Crystal, Method, Remark, Unrelaxed work of separation [J/m²]
Ni3Pb gate on a-ZrO2, ML-DFT-r2SCAN, a learned potential made the glass, 0.5
OsTi gate on a-Al2O3, ML-DFT-r2SCAN, a learned potential made the glass, 3.0
"ZrSn gate on a-HfSiO4, interfacial oxygen 7 nm⁻²", ML-DFT-r2SCAN, a learned potential made the glass, 2.0
Nb3Ni gate on a-SiO2, ML-DFT-r2SCAN, a learned potential made the glass, 1.9
Y3Au gate on a-ZrO2, ML-DFT-r2SCAN, a learned potential made the glass, 4.4
HfPb gate on a-HfO2, ML-DFT-r2SCAN, a learned potential made the glass, 1.5
BaCr gate on a-HfO2, ML-DFT-r2SCAN, a learned potential made the glass, 2.4
Ti3Cd gate on a-HfO2, ML-DFT-r2SCAN, a learned potential made the glass, 2.9
Cd3Pt gate on a-SiO2, ML-DFT-r2SCAN, a learned potential made the glass, 0.2
PtSi3 gate on a-Al2O3, ML-DFT-r2SCAN, a learned potential made the glass, 1.8
Lu3Au gate on a-Al2O3, ML-DFT-r2SCAN, a learned potential made the glass, 3.8
Zr3Au gate on a-SiO2, ML-DFT-r2SCAN, a learned potential made the glass, 2.3
Pb3Ni gate on a-Al2O3, ML-DFT-r2SCAN, a learned potential made the glass, 0.2
crystalline V3TiN4 on amorphous HfO2 with 2 O/nm² between them, ML-DFT-r2SCAN, a learned potential made the glass, 2.9
Mo3Be gate on a-Al2O3, ML-DFT-r2SCAN, a learned potential made the glass, 2.3
crystalline Mo3Ta gate on a-Al2O3, ML-DFT-r2SCAN, a learned potential made the glass, 2.4
Sr3Sn gate on a-SiO2, ML-DFT-r2SCAN, a learned potential made the glass, 2.6
crystalline Pt3Al gate on a-ZrO2, ML-DFT-r2SCAN, a learned potential made the glass, 1.9
Co3Nb on amorphous HfO2, ML-DFT-r2SCAN, a learned potential made the glass, 2.6
crystalline Mo3Al on amorphous Al2O3, ML-DFT-r2SCAN, a learned potential made the glass, 2.0
Ir3Cr gate on a-HfO2, ML-DFT-r2SCAN, a learned potential made the glass, 2.3
Tc3V gate on a-ZrO2, ML-DFT-r2SCAN, a learned potential made the glass, 2.9
"crystalline TaAlC2 gate on a-Al2O3, interfacial oxygen 4.5 nm⁻²", ML-DFT-r2SCAN, a learned potential made the glass, 2.5
crystalline MoN gate on a-HfSiO4, ML-DFT-r2SCAN, a learned potential made the glass, 1.4
AuZr on amorphous SiO2, ML-DFT-r2SCAN, a learned potential made the glass, 1.4
largely disordered Ca3Mo on amorphous ZrO2 with 7 O/nm² between them, ML-DFT-r2SCAN, a learned potential made the glass, 3.5
Si3Tc gate on a-Al2O3, ML-DFT-r2SCAN, a learned potential made the glass, 1.3
"crystalline IrRu gate on a-ZrO2, interfacial oxygen 7 nm⁻²", ML-DFT-r2SCAN, a learned potential made the glass, 1.6
largely disordered BeIr gate on a-HfSiO4, ML-DFT-r2SCAN, a learned potential made the glass, 2.1
Ga on amorphous HfO2, ML-DFT-r2SCAN, a learned potential made the glass, 0.8
Pt3Tc gate on a-ZrO2, ML-DFT-r2SCAN, a learned potential made the glass, 2.0
crystalline W3ZrC4 gate on a-Al2O3, ML-DFT-r2SCAN, a learned potential made the glass, 1.3